amorphous Hf56Sn25Ga19 oxide
functional: ML-r2SCAN+rVV10
remark: a learned potential made the glass
Young's modulus: 138 GPa

amorphous Ge40Sb6Ta37S17
functional: ML-r2SCAN+rVV10
remark: a learned potential made the glass
Young's modulus: 96 GPa

a-Mo62Ga38
functional: ML-r2SCAN
remark: a learned potential made the glass; the modulus is about 15% above a fully relaxed glass's
Young's modulus: 157 GPa

amorphous Sn59In25Al16 oxide
functional: ML-r2SCAN+rVV10
remark: a learned potential made the glass
Young's modulus: 128 GPa

amorphous Si57B23Ti20 oxide
functional: ML-r2SCAN+rVV10
remark: a learned potential made the glass
Young's modulus: 53 GPa

melt-quenched amorphous 44Al2O3-30.4SiO2-16B2O3-9.6SrO (mol%)
functional: ML-r2SCAN+rVV10
remark: a learned potential made the glass
Young's modulus: 91 GPa

melt-quenched amorphous 67.8HfO2-13.8Al2O3-17.2ZrO2-1.1Ta2O5 (mol%)
functional: ML-r2SCAN+rVV10
remark: a learned potential made the glass
Young's modulus: 150 GPa

amorphous Fe48As14S38
functional: ML-r2SCAN+rVV10
remark: a learned potential made the glass
Young's modulus: 62 GPa

melt-quenched amorphous 73.4HfO2-20.2ZrO2-6.4Al2O3 (mol%)
functional: ML-r2SCAN+rVV10
remark: a learned potential made the glass
Young's modulus: 150 GPa

melt-quenched amorphous 54.9SnO2-18.3In2O3-12.4Ga2O3-14.4ZnO (mol%)
functional: ML-r2SCAN+rVV10
remark: a learned potential made the glass
Young's modulus: 119 GPa

melt-quenched amorphous 71.8SiO2-28.2P2O5 (mol%)
functional: ML-r2SCAN+rVV10
remark: a learned potential made the glass
Young's modulus: 58 GPa

melt-quenched amorphous 80.2TiO2-19.8Nb2O5 (mol%)
functional: ML-r2SCAN+rVV10
remark: a learned potential made the glass
Young's modulus: 103 GPa

amorphous La50Ni50 oxide
functional: ML-r2SCAN+rVV10
remark: a learned potential made the glass
Young's modulus: 81 GPa

amorphous Zn38As37Sn25 oxide
functional: ML-r2SCAN+rVV10
remark: a learned potential made the glass
Young's modulus: 85 GPa

melt-quenched amorphous 65.3Ta2O5-24.8SiO2-9.9HfO2 (mol%)
functional: ML-r2SCAN+rVV10
remark: a learned potential made the glass
Young's modulus: 88 GPa

amorphous Zr73B11Co16
functional: ML-r2SCAN
remark: a learned potential made the glass; the modulus is about 15% above a fully relaxed glass's
Young's modulus: 78 GPa